Compound	Space group	System	Functional	Remark	Result
La2TeS2	I-42d, #122	-	ML-r2SCAN and r2SCAN+rVV10	-	static permittivity 20
interface between TiN(001) and SrF2(110) (fluorite type)	-	-	ML-r2SCAN+rVV10 with HSE06 band edges	-	electron barrier 2.1 eV
BaO	Fm-3m	N on O's site	ML-r2SCAN with HSE06 band edges	further charges may be stable	transition level above valence band (0/-1) 2.2 eV
2L-AlBr3	-	-	ML-r2SCAN+rVV10	this method failed a lab check	work of separation 0.17 J/m²